Surrogate-model predictions

Calculations on hcp Lu(10-11) grown on cubic Sc3InN(110) with estimated r2SCAN+rVV10 yield a separation work of 2.26 J m⁻².